A fitted model's guesses for possibly hypothetical materials.

## a-Si0.64Al0.31Y0.05OxNy (N/(N+O) = 0.36)
ML-r2SCAN results
remark: a learned potential made the glass
predicted gap with tail states: 3.5 eV

## Mg3BeTe4 (magnesium beryllium telluride) in #121
ML-r2SCAN results
hole mass: 0.8 m_e

## LaCoGe2 in Cmmm
ML-r2SCAN results
shear modulus: 57 GPa

## hafnium tungstate in #198, H_i
ML-r2SCAN with HSE06 band edges results
remark: further charges may be stable
transition level above valence band (0/-1): 4.6 eV

## Fe3WO7 (iron tungsten oxide) in #198
ML-r2SCAN+U and HSE06 results
static permittivity: 18

## ditantalum nitride (10-10)/hexagonal boron nitride (0001) contact
ML-r2SCAN+rVV10 with HSE06 band edges results
remark: this method failed a lab check
electron barrier: 2.0 eV

## HfTa3C4 (hafnium tantalum carbide) in #221
ML-PBEsol with spin–orbit coupling results
resistivity at 300 K: 16 μΩ cm

## amorphous Ga15Ge12S73
ML-r2SCAN+D3 results
remark: a learned potential made the glass
predicted gap without tail states: 1.9 eV

## Re-Rh compound ReRh in #123
ML-r2SCAN results
energy of formation: -0.1 eV per atom

## potassium contact on AlGaN2(10-10)
ML-r2SCAN results
interface energy: 1.6 J/m²

## Sn2GeP6Se12 in #166
ML-r2SCAN results
electronic permittivity by r2SCAN: 13

## Mg2Cu6P2PtO12 in #13
ML-r2SCAN+rVV10 results
mean electron mass: 1.9 electron masses

## a-Nb0.69Si0.24Ta0.07O2.38
ML-r2SCAN+rVV10 results
remark: a learned potential made the glass
Young's modulus: 63 GPa

## GaAgSiS4 in #82, Ga_Si, growth conditions giving the lowest defect formation energy
ML-r2SCAN with HSE06 band edges results
remark: further charges may be stable
formation energy with Fermi level in mid gap: -0.1 eV

## zinc aluminum selenide (100) covered by AlInAs2(112) [zincblende (110)]
ML-r2SCAN+rVV10 with HSE06 band edges results
valence offset (film less substrate): 1.3 eV

## Ti-Cu-Au compound Ti4Cu3Au in #99
ML-r2SCAN results
plasma frequency: 3.5 eV

## tungsten carbide (11-20)/tellurium(10-10) contact
ML-r2SCAN+rVV10 with HSE06 band edges results
remark: this method failed a lab check
electron barrier: 0.4 eV

## Ba2CuZn6Al in R-3m
ML-r2SCAN results
predicted band gap: 0.0 eV

## R-3m RbTmO2(10-14) on P21/m TiS3(10-1)
ML-r2SCAN+rVV10 with HSE06 band edges results
remark: 4f levels left out
valence offset (film less substrate): -0.7 eV

## praseodymium orthoniobate in #14, for T = 300 K
ML-r2SCAN results
isotopically pure lattice thermal conductivity: 2.1 W/(m K)

## SrPb2CdF8 (strontium lead cadmium fluoride) in #47, for T = 300 K
ML-r2SCAN+rVV10 results
isotopically pure lattice thermal conductivity: 1.8 W/(m K)

## junction between In0.0625Al0.5625Ga0.375Sb and aluminum antimonide (substrate: InAs(001))
ML-HSE06 with spin–orbit coupling results
remark: this method failed a lab check
electron barrier from the first layer into the second: 0.0 eV

## junction between Si0.96875Ge0.03125 and gallium arsenide (substrate: Ge(001))
ML-HSE06 with spin–orbit coupling results
remark: this method failed a lab check
hole barrier from the first layer into the second: 0.0 eV

## iridium(110)/single-layer indium monoselenide contact
ML-r2SCAN+rVV10 results
unrelaxed work of separation: 2.1 J/m²